Estimates for ideal, clean interfaces

crystal  method  remark  W_sep [J/m²]
Nb₄N₅(001) on a BAsO₄(100) substrate  estimated r²SCAN+rVV10  this method failed a lab check: work of separation  1.09